Estimates for ideal, clean interfaces

Formula & Method & Remark & Ideal work of separation [J/m²] \\
\hline
cubic ZrIr$_{3}$(111)/orthorhombic ScGe(010) stack & ML-estimated r²SCAN+rVV10 & - & 3.3 \\
hexagonal MoP(0001)/cubic BaSe(100) stack & ML-estimated r²SCAN+rVV10 & this method failed a lab check: work of separation & 1.5 \\
tetragonal TeO$_{2}$(100)/SnSe(111) [Cmcm] stack & ML-estimated r²SCAN+rVV10 & - & 0.4 \\
Pm-3m Ni3Ge(111) on Fm-3m K2S(111) & ML-estimated r²SCAN+rVV10 & this method failed a lab check: work of separation & 0.5 \\
hexagonal MoC(10$\bar{1}$1)/monoclinic MgGeO$_{3}$(110) stack & ML-estimated r²SCAN+rVV10 & this method failed a lab check: work of separation & 1.1 \\
trigonal Sb$_{2}$Te(0001)/orthorhombic ZnSiN$_{2}$(010) stack & ML-estimated r²SCAN+rVV10 & this method failed a lab check: work of separation & 0.6 \\
Fd-3m LuIr2(110) on P2/c InTaO4(110) & ML-estimated r²SCAN+rVV10 & this method failed a lab check: work of separation & 2.7 \\
hexagonal NbGe$_{2}$(10$\bar{1}$0)/cubic BaNbO$_{3}$(100) stack & ML-estimated r²SCAN+rVV10 & - & 2.1 \\